| formula | space group | theory | optical reflectivity R at 650 nm [%] |
|---|---|---|---|
| InAu<sub>3</sub>Zr<sub>4</sub> | P4/mmm, #123 | ML-r2SCAN meta-GGA | 52.2 |